Machine-learning estimates, not calculations

Pm-3m ScPd3(100) on I-42d AgAlTe2(103) / ML-r2SCAN+rVV10 (remark: this method failed a lab check: work of separation) / work of separation: 2.1 J/m²
TiN(001) in contact with ζ-Fe2N-structured V2C(111) / ML-r2SCAN+rVV10 (remark: this method has passed no lab check, and failed one on pairs that react) / work of separation: 3.03 J/m²
In(101) in contact with Ta-terminated ε-Fe2N-structured Ta2N(10−11) / ML-r2SCAN+rVV10 (remark: this method has passed no lab check, and failed one on pairs that react) / work of separation: 3.11 J/m²
Zr(0001) on CaMoO4(001) (scheelite structure) / ML-r2SCAN+rVV10 (remark: this method failed a lab check: a work of adhesion's change between two substrates) / work of separation: 2.79 J/m²
monoclinic HfO2(10-1) covered by hexagonal Co(10-10) / ML-r2SCAN+rVV10 (remark: this method failed a lab check: work of separation) / work of separation: 1.72 J/m²
BaO(100) covered by Ni(100) / ML-r2SCAN+rVV10 (remark: this method failed a lab check: work of separation) / work of separation: 0.76 J/m²
BP(111)B covered by IrSi(010) / ML-r2SCAN+rVV10 (remark: this method failed a lab check: work of separation) / work of separation: 2.82 J/m²
Rh(001) in contact with CrB-structured YSi(111) / ML-r2SCAN+rVV10 (remark: this method has passed no lab check, and failed one on pairs that react) / work of separation: 4.05 J/m²